Surrogate-model predictions

compound & system & method & binding energy (positive if they attract) (Fermi level at the conduction band's bottom) [eV] \\
\hline
bulk 2H-WS2 & selenium in place of one sulfur atom beside rhenium substituting for tungsten & ML-estimated HSE06 & -0.1 \\